# Output of a DFT surrogate for materials that may not exist (not first-principles results)

We ran ML-r²SCAN on the (112) facet of BaMg2Y2 intermetallic [P4/nmm] and found that its WF is 3.00 eV. When amorphous Y-Si-Mg-O-N (cation ratio Y:Si:Mg = 45:43:12, N/(N+O) = 0.22) is calculated with ML-r²SCAN (remark: a learned potential made the glass), the predicted band gap (tail states included) is 3.57 eV. We ran ML-r2SCAN+U on CrAsO4 [P2_1/c] (at 300 kelvin) and found that its lattice thermal conductivity κ_pure of isotopically pure material is 14.6 W/m·K. When bcc Ta(100)/cubic BaS(100) is calculated with ML-r2SCAN+rVV10 with HSE06 band edges (remark: this method failed a lab check), the Schottky barrier Φ_n is 0.10 eV. When InBi3O6 (indium bismuth oxide) [Cm] is calculated with ML-r²SCAN, the static k value is 40.2. We ran ML-r2SCAN+U on the (001) facet of Li2MnIrO6 (lithium manganese iridium oxide) [C2] (from the bulk band edges) and found that its ionization energy is 5.47 eV. We ran ML-r2SCAN+D4 on Bi2CdSe2Te2 [C2/m] and found that its ΔH_f is -0.39 eV per atom. We ran ML-r2SCAN+rVV10 with HSE06 band edges on monolayer ZrS3 on WSi2(110) (remark: this method failed a lab check) and found that its Schottky barrier Φ_n is 0.10 eV. When MoPt2Si3 on β-Ga2O3(100) is calculated with ML-r²SCAN, the interfacial energy is -0.08 J m-2. When Mg2Zr2Te3SO8 [P4mm] is calculated with ML-r2SCAN+rVV10, the modulus of rigidity (G) is 40.5 GPa. We ran ML-r2SCAN+D3 on amorphous Si–Sb–Se (23 at.% Si, 8 at.% Sb and 69 at.% Se) (remark: a learned potential made the glass) and found that its energy of formation is -0.31 eV per atom. We ran ML-r²SCAN on Rb2MgBr4 (rubidium magnesium bromide) [Fd-3m] and found that its r2SCAN electronic dielectric constant is 2.49. When cubic YSb(100)/cubic BaSnO3(110), fit 2 is calculated with ML-r2SCAN+rVV10 with HSE06 band edges (remark: this method failed a lab check), the Schottky barrier Φ_n is -0.51 eV. We ran ML-r2SCAN+rVV10 on amorphous Al80Zr13Si7 oxynitride with 50% N (remark: a learned potential made the glass) and found that its Young's modulus is 186 GPa. We ran ML-HSE on BaMg3Ge4As8 [P-4] and found that its predicted VBM–CBM gap is 1.23 eV. When C6H5O4N3 [P-1] is calculated with ML-r2SCAN+rVV10, the CBM effective mass is 5.2 mₑ. When amorphous Ti–Te (68 at.% Ti and 32 at.% Te) is calculated with ML-r2SCAN+rVV10 (remark: a learned potential made the glass), the formation energy E_f is -0.40 eV per atom. We ran ML-r²SCAN on the (10-13) facet of Ba3LaFe2O9 (barium lanthanum iron oxide) [P-3m1] and found that its E_ads of NH3 (r2SCAN) is -1.12 eV. We ran ML-r2SCAN+U on ZnAlCrO4 (zinc aluminum chromium oxide) [Imma] (remark: without LO-TO splitting) and found that its top zone-centre optical mode is 731 cm^-1. We ran ML-HSE on CsCoPdF6 (cesium cobalt palladium fluoride) [Imma] and found that its optical permittivity ε_opt is 2.86. When Al2Te2S [Cc] is calculated with ML-r²SCAN, the r2SCAN electronic dielectric constant is 6.07. We ran ML-r²SCAN on amorphous Hf-Y-Mg-O-N (cation ratio Hf:Y:Mg = 62:20:18, N/(N+O) = 0.2) (remark: a learned potential made the glass) and found that its DC dielectric constant is 19.9. We ran ML-r2SCAN with HSE06's shift on amorphous Ga–Te–Se–S (12 at.% Ga, 21 at.% Te, 58 at.% Se and 9 at.% S) (remark: a learned potential made the glass; this method failed a lab check) and found that its predicted Tauc bandgap E_g is 0.97 eV. When Ta2AlC on top of β-Ga2O3(100) is calculated with ML-r2SCAN with HSE06 band edges (remark: this method failed a lab check), the Schottky barrier Φ_n is 0.10 eV. We ran ML-HSE on FeNbO4 (iron niobium oxide) [Pnc2] and found that its optical permittivity ε_opt is 5.58. We ran ML-HSE on Cs2Te7As10 [Pma2] and found that its optical permittivity ε_opt is 9.2. When the neutral point defect V_S in Li2Co3Si3S10 [C2/c] (S-rich regime) is calculated with ML-r2SCANh, the formation energy E_f is 2.60 eV. We ran ML-r²SCAN on Ba2RuO4 (barium ruthenium oxide) [Pbam] and found that its predicted VBM–CBM gap is 0.48 eV. We ran ML-HSE on Ta4V6Mo3W2O40 [P-1] and found that its predicted VBM–CBM gap is 3.24 eV. We ran an ML model of a dielectric-dependent hybrid+SOC on the PbSnO3–LaSc0.5Al0.5O3 heterointerface, pseudomorphic on NdScO3(001) (remark: this method failed a lab check) and found that its CBM of the second layer relative to the first layer is 2.58 eV. We ran ML-r2SCAN+rVV10 on InZr2S4 (indium zirconium sulfide) [P2/m] and found that its modulus of rigidity (G) is 22.4 GPa. When La6Ti18PS2 [R-3m] is calculated with ML-r²SCAN, the predicted VBM–CBM gap is 0.00 eV.